1. LaGa2/aluminum nitride (10-10) contact: ML-r2SCAN with HSE06 band edges (remark: this method failed a lab check) Schottky barrier to the conduction band 2.50 eV
2. monolayer germanium selenide on a silver(110) electrode: ML-r2SCAN+rVV10 unrelaxed work of separation W_sep 0.97 J/m2
3. Al4SbSiTe3 [C2/m], As_i: an ML model of the study of a defect (r2SCAN, against HSE06's band edges) (remark: further charges may be stable) defect formation energy E_f (EF at midgap, most favorable chemical potentials) 2.47 eV
4. PrOSn [Pnma], (101) surface: ML-r2SCAN work function Φ 3.24 eV
5. CrMgO4(11-2) surface [C2/m]: ML-r2SCAN γ_surf 0.43 J/m2
6. Rh3MnTi6 [P21/m], Rh–Mn antisite pair, charge: 0: ML-r2SCAN formation energy of a close antisite pair -0.09 eV
7. aluminum antimonide (110) on top of SnF3(100): ML-r2SCAN+rVV10 with HSE06 band edges valence band lineup (AlSb measured from SnF3) 2.88 eV
8. Sc2C [P-6m2], Sc vacancy (V_Sc) diffusion, path: the easiest: ML-r2SCAN on a learned potential's paths migration energy ΔEm 1.22 eV
9. GaYO3(100) surface [Pnma], from the bulk band edges: ML-HSE06 VBM depth below vacuum 7.79 eV
10. NaSc3Te5 [C2/m], (10-1) surface: ML-r2SCAN γ_surf 0.33 J/m2
11. BaGaO3(100) surface [C2/c]: ML-BEEF-vdW, on RPBE's structures BEEF-vdW-computed energy of adsorption for OOH 3.86 eV
12. (La,Yb)Ox-inserted amorphous SiO2/HfO2 (inserted cations: 75% La, 25% Yb): ML-r2SCAN (remark: a learned potential made the glass; this method failed a lab check; the HfO2 is largely crystalline) Vt shift -0.557 V